YRh on AlN (10-10) by ML-r2SCAN with HSE06 band edges (remark: this method failed a lab check) => electron injection barrier 2.58 eV
Au5Sr2Si3 (Ibam, orthorhombic) by ML-r2SCAN => G 27.9 GPa
HfCaRh2 (Cmcm) by ML-r2SCAN => plasma frequency ωp 3.24 eV
Re (0001)/TiSi2 (111) (C49 structure) by ML-r2SCAN+rVV10 (remark: this method failed a lab check) => separation work 4.11 J/m²